Surrogate-model predictions

{"compound": "ThGe(100) on a Ta3B2(111) substrate", "method": "ML-predicted r2SCAN+rVV10", "interfacial work of separation [J/m²]": 3.17}
{"compound": "ZrTe(10-10) on a Cu2CdSnS4(001) substrate", "method": "ML-predicted r2SCAN+rVV10", "remark": "this method failed a lab check: work of separation", "interfacial work of separation [J/m²]": 0.53}
{"compound": "Cmcm Pd3S(111) on Pm-3m TmIn3(100)", "method": "ML-predicted r2SCAN+rVV10", "interfacial work of separation [J/m²]": 3.13}
{"compound": "P-421c Pd4S(001) on Pm-3m RuAl(111)", "method": "ML-predicted r2SCAN+rVV10", "interfacial work of separation [J/m²]": 4.73}
{"compound": "HfH2(101) on an AgYTe2(100) substrate", "method": "ML-predicted r2SCAN+rVV10", "remark": "this method failed a lab check: work of separation", "interfacial work of separation [J/m²]": 0.98}
{"compound": "Pm-3m RuAl(111) on P6222 NbGe2(10-11)", "method": "ML-predicted r2SCAN+rVV10", "interfacial work of separation [J/m²]": 4.71}
{"compound": "Sr(001)–MnP-type NiGe(111) interface", "method": "ML-predicted r2SCAN+rVV10", "remark": "this method has passed no lab check, and failed one on pairs that react", "interfacial work of separation [J/m²]": 1.8}
{"compound": "MoC(11-20) on a Nb3Au(111) substrate", "method": "ML-predicted r2SCAN+rVV10", "interfacial work of separation [J/m²]": 4.6}
{"compound": "Ta(110) on a MgAl2Se4(0001) substrate", "method": "ML-predicted r2SCAN+rVV10", "remark": "this method failed a lab check: work of separation", "interfacial work of separation [J/m²]": 0.88}
{"compound": "CoGa(110) on a Fe3Si(100) substrate", "method": "ML-predicted r2SCAN+rVV10", "interfacial work of separation [J/m²]": 3.81}
{"compound": "Ar(110) on a Li2CeP2(0001) substrate", "method": "ML-predicted r2SCAN+rVV10", "interfacial work of separation [J/m²]": 0.11}
{"compound": "Cmcm HfSi2(010) on P-421m BaSe3(100)", "method": "ML-predicted r2SCAN+rVV10", "remark": "this method failed a lab check: work of separation", "interfacial work of separation [J/m²]": 2.55}
{"compound": "AlGaAs2(100) [zincblende (110)] on an AlF3(01-12) substrate", "method": "ML-predicted r2SCAN+rVV10", "interfacial work of separation [J/m²]": 0.32}
{"compound": "Ni2Si(100) on a CsCl(110) substrate", "method": "ML-predicted r2SCAN+rVV10", "remark": "this method failed a lab check: work of separation", "interfacial work of separation [J/m²]": 0.72}
{"compound": "TiAlN2(001) [rock salt (100)] on a FeSi(100) substrate", "method": "ML-predicted r2SCAN+rVV10", "remark": "this method failed a lab check: work of separation", "interfacial work of separation [J/m²]": 3.82}
{"compound": "Fm-3m Co2FeAl(110) on P6/mmm LaGa2(10-12)", "method": "ML-predicted r2SCAN+rVV10", "interfacial work of separation [J/m²]": 2.55}
{"compound": "tetragonal YSi2(001) on a Zr3Te(100) substrate", "method": "ML-predicted r2SCAN+rVV10", "interfacial work of separation [J/m²]": 2.71}
{"compound": "Cu2S(101) on a BeSe(100) substrate", "method": "ML-predicted r2SCAN+rVV10", "interfacial work of separation [J/m²]": 0.63}
{"compound": "P63/mmc Co(0001) on P-31m Li2ZrF6(10-10)", "method": "ML-predicted r2SCAN+rVV10", "remark": "this method failed a lab check: work of separation", "interfacial work of separation [J/m²]": 0.28}
{"compound": "NbRu(110) on a TaC(100) substrate", "method": "ML-predicted r2SCAN+rVV10", "interfacial work of separation [J/m²]": 3.6}
{"compound": "Pm-3n Cr3Si(100) on Fm-3m PbSe(110)", "method": "ML-predicted r2SCAN+rVV10", "remark": "this method failed a lab check: work of separation", "interfacial work of separation [J/m²]": 1.89}
{"compound": "Pb(100) on a triclinic HfZrO4(001) [baddeleyite (001)] substrate", "method": "ML-predicted r2SCAN+rVV10", "remark": "this method failed a lab check: work of separation", "interfacial work of separation [J/m²]": 0.61}
{"compound": "TaB(001) on a SrNb4O6(001) substrate", "method": "ML-predicted r2SCAN+rVV10", "interfacial work of separation [J/m²]": 2.45}
{"compound": "ZrSi2(010) on a BaSnO3(100) substrate", "method": "ML-predicted r2SCAN+rVV10", "remark": "this method failed a lab check: work of separation", "interfacial work of separation [J/m²]": 2.72}
{"compound": "TlI(111) on a Cu2ZnGeSe4(101) substrate", "method": "ML-predicted r2SCAN+rVV10", "interfacial work of separation [J/m²]": 0.38}
{"compound": "TbHg(111) on a ZrH2(101) substrate", "method": "ML-predicted r2SCAN+rVV10", "interfacial work of separation [J/m²]": 2.04}
{"compound": "CoSn2(101) on a CaSe(100) substrate", "method": "ML-predicted r2SCAN+rVV10", "remark": "this method failed a lab check: work of separation", "interfacial work of separation [J/m²]": 0.42}
{"compound": "IrO2(100) on a TmIn3(100) substrate", "method": "ML-predicted r2SCAN+rVV10", "interfacial work of separation [J/m²]": 3.87}
{"compound": "Dy(0001) on a MnPd(110) substrate", "method": "ML-predicted r2SCAN+rVV10", "interfacial work of separation [J/m²]": 3.2}
{"compound": "Al3Sc(111)–TiO2(001) (brookite type) interface", "method": "ML-predicted r2SCAN+rVV10", "remark": "this method failed a lab check: a work of adhesion's change between two substrates", "interfacial work of separation [J/m²]": 1.58}
{"compound": "Nb4AlC3(0001) on a Sr3V2O8(0001) substrate", "method": "ML-predicted r2SCAN+rVV10", "remark": "this method failed a lab check: work of separation", "interfacial work of separation [J/m²]": 0.99}
{"compound": "Co2MnGa(100) on a MgO(100) substrate", "method": "ML-predicted r2SCAN+rVV10", "remark": "this method failed a lab check: work of separation", "interfacial work of separation [J/m²]": 1.81}